# Properties predicted by machine learning for real and hypothetical materials

| formula | functional | remark | result |
|---|---|---|---|
| InAs/Al0.375Ga0.625As0.6875Sb0.3125 on In0.5Al0.5As(001) | ML-HSE06 + spin-orbit coupling | this method failed a lab check | band offset VBM(InAs) − VBM(Al0.375Ga0.625As0.6875Sb0.3125) -0.01 eV |
| Si0.28125Ge0.71875/Si0.15625Ge0.84375 on Ge(001) | ML-HSE06 + spin-orbit coupling | this method failed a lab check | band offset VBM(Si0.28125Ge0.71875) − VBM(Si0.15625Ge0.84375) -0.07 eV |
| Ge0.90625Sn0.09375/Si0.3125Ge0.6875 on GaP0.75Sb0.25(001) | ML-HSE06 + spin-orbit coupling | this method failed a lab check | band offset VBM(Ge0.90625Sn0.09375) − VBM(Si0.3125Ge0.6875) 0.50 eV |
| ZnxMg1−xS (x = 0.1875)–AlAs1−xPx (x = 0.3125) heterointerface, pseudomorphic on Al0.0625Ga0.9375P(110) | ML-HSE06 + spin-orbit coupling | this method failed a lab check | band offset VBM(Zn0.1875Mg0.8125S) − VBM(AlAs0.6875P0.3125) -2.00 eV |
| InAs–In0.375Al0.4375Ga0.1875Sb heterointerface, pseudomorphic on InP(001) | ML-HSE06 + spin-orbit coupling | this method failed a lab check | band offset VBM(InAs) − VBM(In0.375Al0.4375Ga0.1875Sb) -0.68 eV |
| In0.3125Ga0.6875P0.125Sb0.875–AlxGa1−xSb (x = 0.9375) heterointerface, pseudomorphic on AlSb(001) | ML-HSE06 + spin-orbit coupling | this method failed a lab check | band offset VBM(In0.3125Ga0.6875P0.125Sb0.875) − VBM(Al0.9375Ga0.0625Sb) 0.40 eV |
| AlAs–AlxGa1−xAs (x = 0.4375) heterointerface, pseudomorphic on GaAs(110) | ML-HSE06 + spin-orbit coupling | this method failed a lab check | band offset VBM(AlAs) − VBM(Al0.4375Ga0.5625As) -0.33 eV |
| InxGa1−xP (x = 0.5)–AlAs1−xPx (x = 0.75) heterointerface, pseudomorphic on GaAs(001) | ML-HSE06 + spin-orbit coupling | this method failed a lab check | band offset VBM(In0.5Ga0.5P) − VBM(AlAs0.25P0.75) 0.32 eV |
| In0.125Ga0.875As/In0.25Al0.3125Ga0.4375As on GaAs(001) | ML-HSE06 + spin-orbit coupling | this method failed a lab check | band offset VBM(In0.125Ga0.875As) − VBM(In0.25Al0.3125Ga0.4375As) 0.13 eV |
| Si0.84375Ge0.15625/Si0.96875Sn0.03125 on InP(001) | ML-HSE06 + spin-orbit coupling | this method failed a lab check | band offset VBM(Si0.84375Ge0.15625) − VBM(Si0.96875Sn0.03125) 0.05 eV |
| In0.9375Ga0.0625As/AlAs0.5Sb0.5 on InP(001) | ML-HSE06 + spin-orbit coupling | this method failed a lab check | band offset VBM(In0.9375Ga0.0625As) − VBM(AlAs0.5Sb0.5) 0.16 eV |
| InxGa1−xP (x = 0.5625)–AlxGa1−xAs (x = 0.1875) heterointerface, pseudomorphic on Si(001) | ML-HSE06 + spin-orbit coupling | this method failed a lab check | band offset VBM(In0.5625Ga0.4375P) − VBM(Al0.1875Ga0.8125As) -0.33 eV |
| InP–InxAl1−xAs (x = 0.625) heterointerface, pseudomorphic on In0.3125Al0.6875As(001) | ML-HSE06 + spin-orbit coupling | this method failed a lab check | band offset VBM(InP) − VBM(In0.625Al0.375As) -0.31 eV |
| Al0.0625In0.9375As/In0.5Al0.5As0.75Sb0.25 on GaSb(110) | ML-HSE06 + spin-orbit coupling | this method failed a lab check | band offset VBM(Al0.0625In0.9375As) − VBM(In0.5Al0.5As0.75Sb0.25) -0.08 eV |
| In0.6875Al0.0625Ga0.25As–In0.125Ga0.875As0.6875Sb0.3125 heterointerface, pseudomorphic on InP(001) | ML-HSE06 + spin-orbit coupling | this method failed a lab check | band offset VBM(In0.6875Al0.0625Ga0.25As) − VBM(In0.125Ga0.875As0.6875Sb0.3125) -0.29 eV |
| Al0.625Ga0.375As0.125P0.875/ZnS0.3125Se0.625Te0.0625 on Ge(110) | ML-HSE06 + spin-orbit coupling | this method failed a lab check | band offset VBM(Al0.625Ga0.375As0.125P0.875) − VBM(ZnS0.3125Se0.625Te0.0625) 0.36 eV |
| GaAs0.125Sb0.875/AlP0.25Sb0.75 on InAs(001) | ML-HSE06 + spin-orbit coupling | this method failed a lab check | band offset VBM(GaAs0.125Sb0.875) − VBM(AlP0.25Sb0.75) 0.51 eV |
| InP–Cd0.375Mg0.625S0.4375Se0.5625 heterointerface, pseudomorphic on InP(001) | ML-HSE06 + spin-orbit coupling | this method failed a lab check | band offset VBM(InP) − VBM(Cd0.375Mg0.625S0.4375Se0.5625) 1.08 eV |
| InxGa1−xP (x = 0.3125)–InxAl1−xAs (x = 0.125) heterointerface, pseudomorphic on Al0.3125Ga0.6875As(001) | ML-HSE06 + spin-orbit coupling | this method failed a lab check | band offset VBM(In0.3125Ga0.6875P) − VBM(In0.125Al0.875As) 0.02 eV |
| Si1−xGex (x = 0.96875)–GaAs heterointerface, pseudomorphic on Si(001) | ML-HSE06 + spin-orbit coupling | this method failed a lab check | band offset VBM(Si0.03125Ge0.96875) − VBM(GaAs) 0.56 eV |
| GaAs1−xSbx (x = 0.375)–AlAs heterointerface, pseudomorphic on InP(001) | ML-HSE06 + spin-orbit coupling | this method failed a lab check | band offset VBM(GaAs0.625Sb0.375) − VBM(AlAs) 0.80 eV |
| InP–Si1−xSnx (x = 0.0625) heterointerface, pseudomorphic on Ge(110) | ML-HSE06 + spin-orbit coupling | this method failed a lab check | band offset VBM(InP) − VBM(Si0.9375Sn0.0625) -0.21 eV |
| Zn0.125Cd0.6875Mg0.1875S–AlxGa1−xSb (x = 0.375) heterointerface, pseudomorphic on InP(001) | ML-HSE06 + spin-orbit coupling | this method failed a lab check | band offset VBM(Zn0.125Cd0.6875Mg0.1875S) − VBM(Al0.375Ga0.625Sb) -2.17 eV |
| HgxCd1−xSe (x = 0.375)–AlAs heterointerface, pseudomorphic on AlSb(110) | ML-HSE06 + spin-orbit coupling | this method failed a lab check | band offset VBM(Hg0.375Cd0.625Se) − VBM(AlAs) -0.40 eV |